# A fitted model's guesses (not simulated directly)

[ML-r2SCAN+rVV10] amorphous 46ZnO·39MgO·15SnO2 (remark: a learned potential made the glass): density ρ = 4.92 g/cm³
[ML-r2SCAN+rVV10] amorphous Si46La20B19W15 oxide (remark: a learned potential made the glass): density ρ = 3.90 g/cm³
[ML-r2SCAN+rVV10] amorphous Cu90Bi10 oxide (remark: a learned potential made the glass): density ρ = 6.19 g/cm³
[ML-DFT (r2SCAN)] amorphous Ti48Ni7B45 (remark: a learned potential made the glass): density ρ = 4.86 g/cm³
[ML-r2SCAN+rVV10] amorphous Si0.59Al0.27B0.14O0.399N0.931 (remark: a learned potential made the glass): density ρ = 2.87 g/cm³
[ML-r2SCAN+rVV10] amorphous Si40N30Sr21Zr9 oxide (remark: a learned potential made the glass): density ρ = 3.48 g/cm³
[ML-r2SCAN+rVV10] amorphous 72.6ZrO2·23.6Ta2O5·3.8Al2O3 (remark: a learned potential made the glass): density ρ = 6.42 g/cm³
[ML-r2SCAN+rVV10] amorphous 69.3ZnO·27.5Al2O3·3.3In2O3 (remark: a learned potential made the glass): density ρ = 4.46 g/cm³